Values estimated by a neural network for materials that may not exist.

[ML-hybrid DFT (HSE06)] CuZn2TeO6 in P1: electronic permittivity = 4.10
[ML-hybrid DFT (HSE06)] Na4I2O9 in P63/mmc: electronic permittivity = 2.63